About these data: all values are estimated by a machine-learned model of the named method and are neither calculated nor measured. Some random noise has been added.

The E$_{bind}$ (neutral defects, positive if bound) obtained with ML-DFT-HSE06 for the (Cr$_\text{i}$–Na$_\text{Ge}$) defect complex in zinc blende SiGe (an ordered alloy) is about 2.4 eV.
With exchange and correlation described by ML-DFT-r2SCAN, the solute segregation energy (energy with the dopant at its preferred interface site less that with it in the semiconductor) for the Na_i defect at the boundary between silicon(111) and a film of Pd2Ge (Fe2P type) (remark: an idealized interface) is -1.1 eV.
[ML-DFT-HSE06] The pair binding energy for neutral defects (isolated defects minus complex) for Ru on Al's site next to interstitial B in zinc-blende AlAs (F-43m) is about 2.72 eV.
Modelling an interface between amorphous Ti0.8Zr0.2O2 and germanium(001) containing the Sc_i defect (remark: an idealized interface; a learned potential made the glass) with ML-DFT-r2SCAN, one finds that the interfacial segregation energy (energy at the preferred interface site, taking the semiconductor interior as zero) is -5.5 eV.
